Q: What does ML-r2SCANh give for Hf2 Mg4 N7 Ni1 Y1 (P-1, #2)?
A: The calculated density is 6.8 g/cc.

Task: estimate the ML-DFT (r2SCAN) result for Hf1 Li2 Mg1 N4 Zr1 (P21/m, #11).
Answer: calculated density 6.3 g/cc

Q: What does ML-DFT (r2SCAN) give for Ba1 Cu4 O17 P4 Zr1 (P4212, #90)?
A: The calculated density is 4.3 g/cc.

Q: What does ML-r2SCAN+U give for Ni1 O8 Th1 V2 (P21, #4)?
A: The calculated density is 5.7 g/cc.